compound  space group  case  functional  remark  result
film of SrNbO3 (101) on CoAsS (010), lattice match 3  -  -  ML-r2SCAN+rVV10 with HSE06 band edges  this method failed a lab check  n-type Schottky barrier 0.66 eV
PtAs2S6  Pmna  (101) surface  ML-r2SCAN  -  specific surface energy 0.11 J/m^2
NaTiBr4  P2_1/c  -  ML-r2SCAN  -  hole effective mass 12.1 mₑ
GaP0.3125As0.6875/Al0.9375Ga0.0625Sb0.0625P0.9375 heterojunction, pseudomorphic on GaAs(001)  -  -  ML-HSE06 + SOC  this method failed a lab check  valence-band edge of GaAs0.6875P0.3125 above that of Al0.9375Ga0.0625Sb0.0625P0.9375 0.64 eV
amorphous Al53Sb45Ta2 oxide  -  -  an ML model of a learned potential  -  ρ 4.02 g cm⁻³
Ag2InSbSe4  P1  -  ML-HSE06  -  estimated bandgap energy 1.13 eV
SmZr2AlGa9Fe2  P6_3/mmc  -  ML-r2SCAN  4f levels left out  estimated bandgap energy 0.00 eV
film of CoGa3 (111) on tetragonal GeO2 (100)  -  -  ML-r2SCAN+rVV10 with HSE06 band edges  this method failed a lab check  n-type Schottky barrier 0.04 eV
SiO2/HfO2 (amorphous, oxide dipole layer with Pm/Ti = 75/25)  -  -  ML-r2SCAN  a learned potential made the glass; this method failed a lab check; the HfO2 is largely crystalline  shift in threshold voltage -0.407 V
H12B3As2N  Amm2  -  ML-r2SCAN+rVV10  -  formation energy per atom -0.15 eV per atom
La2NbAg3Be12  P6/mmm  -  ML-r2SCAN  -  ρ(300 K) 30.1 uOhm cm
Re3As  R-3c  (01-12) surface  ML-r2SCAN  -  specific surface energy 1.45 J/m^2
K2LiSi4As5S2  Cmc2_1  -  ML-r2SCAN  -  B_0 33.0 GPa
bilayer NaTaCl6  -  -  ML-r2SCAN+rVV10  this method failed a lab check  work of adhesion (W_ad) 0.217 J/m^2
Mo3V on amorphous HfO2 with 4.5 O/nm² between them  -  -  ML-r2SCAN  a learned potential made the glass; this method failed a lab check  effective workfunction Φ_eff 4.15 eV
NaCuMgSiS4  I-4  (100) surface  an ML model of the study of adsorption in HSE06 (starting from r2SCAN's structures)  -  CO adsorption energy (HSE06) -0.49 eV
diamond (110) contacted by ZrGe  -  -  ML-r2SCAN with HSE06 band edges  this method failed a lab check  n-type Schottky barrier 4.25 eV
yttrium arsenide (YAs)  P6_3/mmc  (10-10) surface  ML-r2SCAN  -  work function Φ 4.16 eV
Pt  Fm-3m  dilute Sn solute  ML-r2SCAN  -  E_sol relative to the pure solute element -1.45 eV
RePd23Ir8  P4/mmm  (111) surface  ML-RPBE  -  E_ads(C) from RPBE 1.73 eV
Y3Sc5Sn3TeS10  R3m  -  ML-r2SCAN  -  formation energy per atom -1.85 eV per atom
crystalline NbTaC2/amorphous ZrO2 gate stack, with 4.5 O/nm² at the interface  -  -  ML-r2SCAN  a learned potential made the glass; this method failed a lab check  effective workfunction Φ_eff 3.79 eV
P21/c Ba2Bi2O5(100) on Immm CsO(011)  -  -  ML-r2SCAN+rVV10 with HSE06 band edges  -  valence-band edge of Ba2Bi2O5 above that of CsO -1.55 eV
BaCu2GeS4  P3121  interstitial H, in the growth that favours it most  ML-r2SCAN with HSE06 band edges  further charges may be stable  defect formation energy E^f for a mid-gap Fermi level 1.76 eV